| compound | symmetry | method | Debye temperature θD from the average phonon frequency [K] |
|---|---|---|---|
| indium aluminum phosphide (InAl2P3) | No. 9 | ML-r2SCAN meta-GGA | 525 |
| ordered AlSb0.25As0.75 | No. 215 | ML-r2SCAN+rVV10 | 441 |
| cesium manganese aluminum phosphide (Cs2MnAlP4) | No. 82 | ML-r2SCAN meta-GGA | 372 |
| Sr2Nb14B7N8 | Pmmm | ML-r2SCAN meta-GGA | 690 |
| strontium tin oxide (Sr3Sn2O7) | No. 63 | ML-r2SCAN meta-GGA | 571 |
| SrB2O4 | Cc | ML-r2SCAN meta-GGA | 1112 |
| intermetallic Y2Al5 | No. 59 | ML-r2SCAN meta-GGA | 404 |
| WRhO4Cl | No. 2 | ML-r2SCAN meta-GGA | 708 |
| Al2Ge2O7 | No. 15 | ML-r2SCAN meta-GGA | 886 |
| lithium gold hydride (Li5AuH8) | No. 82 | ML-r2SCAN meta-GGA | 1326 |
| AlZn3CdGaO7 | P-1 | ML-r2SCAN meta-GGA | 679 |
| intermetallic Ni3Ti2Fe18 | No. 227 | ML-r2SCAN meta-GGA | 404 |
| lanthanum copper aluminum selenide (LaCu2AlSe4) | No. 152 | ML-r2SCAN meta-GGA | 291 |
| iron aluminum carbide (Fe3AlC) | No. 166 | ML-r2SCAN meta-GGA | 603 |
| RbGeON | No. 29 | ML-r2SCAN meta-GGA | 651 |
| AuPtAlGdF12 | No. 1 | ML-r2SCAN+rVV10 | 557 |
| Mg2Ca3As2S2 | No. 12 | ML-r2SCAN meta-GGA | 367 |
| intermetallic Y2Sc4CoW4 | No. 2 | ML-r2SCAN meta-GGA | 293 |
| magnesium cadmium telluride (MgCd2Te3) | No. 44 | ML-r2SCAN+rVV10 | 232 |
| SnLi2Te2Se | No. 36 | ML-r2SCAN+rVV10 | 319 |
| FeOF | No. 59 | ML-r2SCAN+U+rVV10 | 645 |
| La2BePtO6 | P21 | ML-r2SCAN meta-GGA | 691 |
| ordered Na0.25Li0.75Al0.25In0.75Se2 | No. 33 | ML-r2SCAN+rVV10 | 341 |
| intermetallic CaZr3Ag4 | No. 129 | ML-r2SCAN meta-GGA | 233 |
| potassium chromium cobalt oxide (K2CrCoO5) | No. 20 | ML-r2SCAN+U | 632 |
| calcium tin oxide (Ca3SnO) | No. 221 | ML-r2SCAN meta-GGA | 369 |
| tungsten vanadium nitride (W3V3N) | No. 227 | ML-r2SCAN meta-GGA | 483 |
| BiAsSe3 | No. 12 | ML-r2SCAN+rVV10 | 220 |
| lead zirconium selenide (Pb2ZrSe4) | No. 55 | ML-r2SCAN+rVV10 | 210 |
| Sb2O6S | No. 18 | ML-r2SCAN+rVV10 | 814 |
| RuAsTe | No. 14 | ML-r2SCAN meta-GGA | 359 |
| Ge3B6Sb2As6 | No. 5 | ML-r2SCAN+rVV10 | 666 |